Surrogate-model predictions (not simulated directly)

| Formula | Space group | Theory | Remark | Result |
|---|---|---|---|---|
| titanium niobium lanthanum oxide glass (Ti0.37Nb0.33La0.3O2.015) | - | ML-DFT (r2SCAN) | a learned potential made the glass | static dielectric constant ε_0 25.5 |
| Ga2Sn2O5 | Cccm | ML-r²SCAN+rVV10 | - | ΔE_f -1.70 eV/atom |
| a-SiO2/a-HfO2 heterostructure with a ternary oxide interlayer of 50 cation% Sr and 50 cation% Zr | - | ML-DFT (r2SCAN) | a learned potential made the glass; this method failed a lab check; the HfO2 is largely crystalline | ΔVt -0.695 V |
| VSb on top of a-Al2O3 | - | ML-DFT (r2SCAN) | a learned potential made the glass | rigid work of separation 0.33 J/m² |
| Cu7PS6 | P2_13, No. 198 | ML-DD-RSH-CAM with spin-orbit coupling | - | estimated VBM–CBM gap 2.37 eV |
| Ba4YBi3O12 | Im-3m, No. 229 | ML-hybrid DFT (HSE06) | - | estimated VBM–CBM gap 0.00 eV |
| Pb16Ti15RuO48 | I4/mmm | ML-r²SCANh | - | ΔE_f -2.45 eV/atom |
| MnSbS2Br | C2/m, No. 12 | ML-r²SCAN+rVV10 | - | hole eff. mass 1.50 m_e |
| interface of GaSb with Hg0.4375Cd0.4375Mg0.125S0.6875Se0.125Te0.1875, strained to InAs0.9375Sb0.0625 (001) | - | ML-HSE06 + spin-orbit coupling | this method failed a lab check | conduction-band edge of the second layer above that of the first layer -0.78 eV |
| solid solution of tungsten in platinum at a temperature of 450 K | - | ML-DFT (r2SCAN) | - | free energy of grain boundary segregation -0.05 eV |
| C13H12N2O4S2 | P-1 | ML-r²SCAN+rVV10 | - | effective mass of electrons 7.3 m_e |
| Sm2SiO5 | C2/c, No. 15 | ML-DFT (r2SCAN) | - | hole eff. mass 4.5 m_e |